# Surrogate-model predictions for real and hypothetical materials (not calculations)

ML-DFT-r2SCAN predicts that monoclinic Sc6CuSe5 [#12] has an orientation-averaged linear expansion coefficient α(300 K) of 12 10⁻⁶/K.
ML-r²SCAN, quasi-harmonic to first order predicts that tetragonal AgNaO [#139] has a direction-averaged linear expansion coefficient α_L(300 K) computed with the r2SCAN functional of 16 10⁻⁶/K.
ML-r²SCAN, quasi-harmonic to first order gives hexagonal ZrSr2O4 [#176] a direction-averaged linear expansion coefficient α_L(300 K) computed with the r2SCAN functional of 8 10⁻⁶/K.
ML-DFT-r2SCAN predicts that K6LiAlCO7 [Pbca] has an orientation-averaged linear expansion coefficient α(300 K) of 23 10⁻⁶/K.
ML-r²SCAN, quasi-harmonic to first order gives tetragonal PtCu4O5 [#84] a direction-averaged linear expansion coefficient α_L(300 K) computed with the r2SCAN functional of 5 10⁻⁶/K.
ML-r²SCAN, quasi-harmonic to first order predicts that Ti3V3C [Fd-3m] has a direction-averaged linear expansion coefficient α_L(300 K) computed with the r2SCAN functional of 6 10⁻⁶/K.
ML-r²SCAN, quasi-harmonic to first order gives Eu4Nb2Ga2Si3 [I4/mcm] a direction-averaged linear expansion coefficient α_L(300 K) computed with the r2SCAN functional of 12 10⁻⁶/K.
ML-r²SCAN+rVV10 gives trigonal BeMnCaP2 [#156] an orientation-averaged linear expansion coefficient α(300 K) of 11 10⁻⁶/K.
ML-r²SCAN, quasi-harmonic to first order predicts that orthorhombic aluminum antimonate [#60] has a direction-averaged linear expansion coefficient α_L(300 K) computed with the r2SCAN functional of 5 10⁻⁶/K.
ML-r²SCAN, quasi-harmonic to first order gives triclinic Th2Hf3Ce4N12 [#2] a direction-averaged linear expansion coefficient α_L(300 K) computed with the r2SCAN functional of 8 10⁻⁶/K.
ML-DFT-r2SCAN gives monoclinic AlCuSrS3 [#11] an orientation-averaged linear expansion coefficient α(300 K) of 15 10⁻⁶/K.
ML-DFT-r2SCAN gives tetragonal YMn5B2 [#140] an orientation-averaged linear expansion coefficient α(300 K) of 12 10⁻⁶/K.
ML-r²SCAN, quasi-harmonic to first order predicts that cubic Nb4C3N [#221] has a direction-averaged linear expansion coefficient α_L(300 K) computed with the r2SCAN functional of 7 10⁻⁶/K.
ML-r²SCAN, quasi-harmonic to first order predicts that tetragonal Pd6Li2B [#123] has a direction-averaged linear expansion coefficient α_L(300 K) computed with the r2SCAN functional of 15 10⁻⁶/K.
ML-r²SCAN, quasi-harmonic to first order gives Mg3CdSe4 [I-42m] a direction-averaged linear expansion coefficient α_L(300 K) computed with the r2SCAN functional of 5 10⁻⁶/K.
ML-r²SCAN, quasi-harmonic to first order gives cubic Ga12SiRu14 [#225] a direction-averaged linear expansion coefficient α_L(300 K) computed with the r2SCAN functional of 9 10⁻⁶/K.
ML-r²SCAN, quasi-harmonic to first order gives orthorhombic Co5CaAs3 [#63] a direction-averaged linear expansion coefficient α_L(300 K) computed with the r2SCAN functional of 13 10⁻⁶/K.
ML-DFT-r2SCAN predicts that hexagonal Ga5Rh2 [#194] has an orientation-averaged linear expansion coefficient α(300 K) of 12 10⁻⁶/K.
ML-r²SCAN+rVV10, quasi-harmonic to first order gives ZnAlAsS [Pmm2] a direction-averaged linear expansion coefficient α_L(300 K) computed with the r2SCAN functional of 6 10⁻⁶/K.
ML-r²SCAN, quasi-harmonic to first order gives orthorhombic Co2SrO4 [#62] a direction-averaged linear expansion coefficient α_L(300 K) computed with the r2SCAN functional of 7 10⁻⁶/K.
ML-r²SCAN, quasi-harmonic to first order gives trigonal V2AlSr3O9 [#164] a direction-averaged linear expansion coefficient α_L(300 K) computed with the r2SCAN functional of 11 10⁻⁶/K.
ML-DFT-r2SCAN gives tetragonal Ba2Sb [#82] an orientation-averaged linear expansion coefficient α(300 K) of 18 10⁻⁶/K.
ML-r²SCAN, quasi-harmonic to first order predicts that cubic MnMo4Zr [#216] has a direction-averaged linear expansion coefficient α_L(300 K) computed with the r2SCAN functional of 6 10⁻⁶/K.
ML-r²SCAN, quasi-harmonic to first order predicts that triclinic RuAgO4 [#2] has a direction-averaged linear expansion coefficient α_L(300 K) computed with the r2SCAN functional of 11 10⁻⁶/K.